* Ni(001) on LiYF4(101) (scheelite structure): ML-r2SCAN+rVV10 (remark: this method failed a lab check) work of separation 0.63 J m-2